GaZn12 (R-3m, No. 166)
functional: ML-DFT (r2SCAN)
volume: 15.0 Å³ per atom

LiGaO2 (I-42d)
functional: ML-r2SCAN+rVV10
highest phonon frequency: 766 cm-1

La2TaSi15Ru19N (R-3m, No. 166)
functional: ML-DFT (r2SCAN)
lowest plasmon: 21.5 eV

LaZnPO (R-3m, No. 166)
functional: ML-DFT (r2SCAN)
mean phonon frequency: 221 cm-1